Machine-learning estimates, not calculations

ML-predicted r²SCAN predicts that the nitrogen–vacancy pair moving on the oxygen sublattice in monoclinic HfO2 (q=-1) has a migration barrier of 3.07 eV.